Estimated by a model fitted to DFT

estimated r²SCAN+rVV10 predicts that Pt₂Ge₃ (100) [Pnma]/Pd₂Si (101̄0) [P6̄2m] has a work of separation per unit area of 3.33 J/m^2. estimated r²SCAN+rVV10 predicts that P-62m Pd2Ge(10-10) on C2/m NbAs2(20-1) has a work of separation per unit area of 2.37 J/m^2. estimated r²SCAN+rVV10 predicts that BaPd (010) [Cmcm]/SrWO₄ (112) [I4₁/a] (remark: this method failed a lab check: work of separation) has a work of separation per unit area of 0.59 J/m^2. estimated r²SCAN+rVV10 gives AlAsO₄ (0001) [P3₁21]/YOF (0001) [R3̄m] a work of separation per unit area of 0.87 J/m^2. estimated r²SCAN+rVV10 gives Ag (100) [Fm3̄m]/TiTe₂ (0001) [P3̄m1] a work of separation per unit area of 1.01 J/m^2. estimated r²SCAN+rVV10 predicts that Ni (111) on WO₃ (1̄01) (monoclinic tungsten trioxide type) (remark: this method failed a lab check: a work of adhesion's change between two substrates) has an interface separation energy of 1.01 J/m^2. estimated r²SCAN+rVV10 predicts that P4/mmm CoPt(101) on Cmcm VB(010) has a work of separation per unit area of 4.79 J/m^2. estimated r²SCAN+rVV10 gives TaNi₂ (001) [I4/mmm]/FeAl₆ (100) [Cmcm] a work of separation per unit area of 4.24 J/m^2.